Estimates for ideal, clean interfaces

film of CsO(011) on RbI(100) by surrogate r²SCAN+rVV10 → work of separation 0.2 J/m²
film of Nb$_5$Se$_4$(110) on Ag(100) by surrogate r²SCAN+rVV10 → work of separation 1.2 J/m²
film of CaMg$_2$As$_2$(0001) on MgO(100) by surrogate r²SCAN+rVV10 → work of separation 0.6 J/m²
Pmmm KAuO2(001) on P21/c Ca3WO6(010) by surrogate r²SCAN+rVV10 → work of separation 0.3 J/m²
I4/mmm WSi2(001) on P4/mmm MnPt(001) by surrogate r²SCAN+rVV10 → work of separation 3.7 J/m²
Ba(110) coating on V-terminated VB$_2$(0001) by surrogate r²SCAN+rVV10 (remark: this method has passed no lab check, and failed one on pairs that react) → work of separation 1.8 J/m²
film of AlTi$_4$N$_3$(0001) on LiTa$_3$O$_8$(110) by surrogate r²SCAN+rVV10 (remark: this method failed a lab check: work of separation) → work of separation 2.6 J/m²
film of LaSeF(10$\bar{1}$0) on Li$_2$PdO$_2$(011) by surrogate r²SCAN+rVV10 → work of separation 0.4 J/m²